# Output of a DFT surrogate for possibly hypothetical materials (not calculations)

Task: estimate the ML-r2SCAN+rVV10 result for amorphous silicon boron titanium aluminum oxide (Si0.55B0.24Ti0.13Al0.08O1.84) (remark: a learned potential made the glass).
Answer: dens. 2.31 g/cm^3

Task: estimate the ML-r2SCAN+rVV10 result for amorphous Ge4Lu74Se22 (remark: a learned potential made the glass).
Answer: dens. 10.38 g/cm^3

Task: estimate the ML-r2SCAN+rVV10 result for amorphous Sb-Ge-Se (30 at.% Ge and 18 at.% Se, balance Sb) (remark: a learned potential made the glass).
Answer: dens. 5.65 g/cm^3

Task: estimate the ML-r2SCAN+rVV10 result for amorphous Zr36P34Hf30 oxide (remark: a learned potential made the glass).
Answer: dens. 5.28 g/cm^3

Task: estimate the ML-r2SCAN+rVV10 result for amorphous Nb65Ni35 oxynitride with 35% N (remark: a learned potential made the glass).
Answer: dens. 5.26 g/cm^3

Task: estimate the ML-r2SCAN+rVV10 result for amorphous Cu54Mg31Ti12Si3 oxide (remark: a learned potential made the glass).
Answer: dens. 4.47 g/cm^3

Q: What does ML-r2SCAN+rVV10 give for amorphous hafnium titanium lanthanum oxide (Hf0.84Ti0.08La0.08O1.96) (remark: a learned potential made the glass)?
A: The dens. is 8.81 g/cm^3.

Task: estimate the ML-r2SCAN+rVV10 result for amorphous Zr-Se-Sb-S (27 at.% Se, 15 at.% Sb and 8 at.% S, balance Zr) (remark: a learned potential made the glass).
Answer: dens. 6.09 g/cm^3